Estimated by a model fitted to DFT

[surrogate HSE06] Ge, complex of substitutional tin and an interstitial vanadium atom: binding energy (energy released on pairing) for Sn_Ge× + vanadium_i•• ⇌ (Sn_Ge–vanadium_i)•• = 0.09 eV
[ML-HSE06] HfZrO4, diffusing Ar interstitials with charge 0, ordered ferroelectric: rate-limiting migration barrier = 1.43 eV
[ML-estimated HSE06] hafnon, HfSiO4, nearest-neighbor pair of a vacancy on the Si site and Y substituting for Hf: binding energy (positive if they attract) (Fermi level at the valence band's top) = 0.91 eV
[ML-estimated HSE06] monoclinic HfO2, complex of an empty Hf lattice site and a single Cu atom replacing Hf at nearest-neighbour separation: energy released by the reaction Cu_Hf(-1) + v_Hf(-4) → Cu_Hf–v_Hf(-5) = 0.38 eV
[surrogate HSE06] 3C-SiC (F-43m), B substituting for C next to one Be atom in place of a host Si atom (remark: shallow levels aren't counted): transition level above valence band (+3/+2) = 0.23 eV
[surrogate HSE06] θ-Al2O3, Hf_Al-Be_i complex: binding energy (positive if they attract) (Hf_Al(+1) + Be_i(0) → Hf_Al–Be_i(+1)) = 0.91 eV
[ML-predicted HSE06] β-Si3N4, aluminum on the silicon site paired with an Al_Si substitution (remark: shallow levels aren't counted): ε(-1/-2) − E_V = 1.58 eV
[ML-HSE06] beta-Ga2O3 (C2/m), Sc on Ga's site next to Zr on Ga's site: neutral complex dissociation energy = 0.08 eV
[ML-HSE06] zircon (ZrSiO4), Cd-on-Zr substitution in the first coordination shell of a vacant Zr site: pair binding energy at total charge -3 = -0.03 eV
[ML-HSE06] InGaAs2, Ni interstitial in charge state +2, ordered zinc-blende: hopping barrier for long-range diffusion = 0.62 eV
[ML-estimated HSE06] CdTe (F-43m), interstitial Zr diffusion, zinc-blende, charge +2: migration enthalpy = 1.31 eV
[estimated r2SCAN] ZnSe (F-43m), chromium migration by the interstitial mechanism, zinc-blende, charge +3: activation energy for migration = 1.2 eV
[estimated HSE06] ZB GaAs, substitutional Ga on the As sublattice next to a Na_i interstitial (remark: shallow levels aren't counted): ε(+1/0) − E_V = 0.17 eV
[surrogate HSE06] α-quartz SiO2, complex of the Lu_Si substitutional defect and the O interstitial at nearest-neighbour separation: binding energy (positive if they attract) (Fermi level at the valence band's top) = 1.86 eV
[ML-estimated HSE06] molybdenite (MoS2) (P63/mmc), As on Mo's site next to interstitial S (remark: shallow levels aren't counted): (+1/-1) level measured from the valence band maximum = 0.68 eV
[estimated r2SCAN] Si (Fd-3m), interstitial Ni atom in charge state +1, diamond-cubic: activation energy for migration = 0.18 eV
[ML-predicted HSE06] hexagonal BN, nearest-neighbor pair of I on the N site and a C_B substitution (remark: shallow levels aren't counted): +1/0 level, VBM-referenced = 4.55 eV
[surrogate HSE06] α-quartz GeO2 (P3121), one Na atom in place of a host Ge atom with Be substituting for Ge as its nearest neighbour (remark: shallow levels aren't counted): energy of the +2/+1 transition above the valence band top = 0.2 eV
[surrogate HSE06] wurtzite GaN, substitutional Fe on the Ga sublattice paired with an extra, interstitial Mn atom: binding energy for E_F pinned at mid-gap = 0.94 eV
[ML-predicted HSE06] fluorite CeO2, nearest-neighbor pair of a Co atom at an interstitial site and Si in place of one Ce atom: binding energy of the complex formed via Si_Ce(0) + Co_i(+1) → Si_Ce–Co_i(+1) = 1.06 eV
[surrogate HSE06] zinc-blende AlAs (F-43m), Fe in place of one Al atom paired with an extra, interstitial Mn atom (remark: shallow levels aren't counted): (+2/+1) level measured from the valence band maximum = 0.25 eV
[ML-predicted HSE06] ZB InP, fluorine substituting for phosphorus next to scandium at an indium site (remark: shallow levels aren't counted): +1/0 level, VBM-referenced = 0.94 eV
[surrogate HSE06] rutile TiO2 (P42/mnm), nearest-neighbor pair of Na on the Ti site and La replacing a Ti atom: neutral-state association energy = 0.82 eV
[surrogate HSE06] Si2N2O (Cmc21), Cd migration by the interstitial mechanism, orthorhombic, charge +2: migration energy = 0.73 eV
[estimated HSE06] monoclinic ZrO2, 1NN complex of the C interstitial with Mo on the Zr sublattice: binding energy associated with Mo_Zr(0) + C_i(-1) → Mo_Zr–C_i(-1) = 1.28 eV
[surrogate HSE06] rhombohedral LaAlO3, Si at a site normally held by Al paired with the Sc_Al substitutional defect at nearest-neighbour distance: binding energy of the pair in charge state +1 = 0.1 eV
[ML-estimated HSE06] wurtzite ZnO, In on Zn's site next to interstitial C: binding energy of the +2 complex = -0.56 eV
[ML-predicted HSE06] zinc-blende SiGe, complex of Au substituting for Ge and one K atom in an interstitial position at nearest-neighbour separation, an ordered alloy: binding energy with the Fermi level at the conduction band's bottom = 1.01 eV
[ML-estimated r2SCAN] bcc Ta, Mg substituting Ta and migrating via a Ta vacancy: diffusion barrier = 0.8 eV
[surrogate HSE06] cubic Y2O3 (Ia-3), complex of a single O vacancy and Cl on the O sublattice at nearest-neighbour separation: binding energy (positive if they attract) (Cl_O(0) + v_O(0) → Cl_O–v_O(0)) = 0.32 eV
[estimated HSE06] cubic diamond (C), nearest-neighbour pair of Be occupying one C site and an extra O atom between lattice sites: complex binding energy for total charge +1 = 4.58 eV
[ML-r2SCAN] zinc-blende ZnTe, +3 state of Fe_int: migration enthalpy = 0.9 eV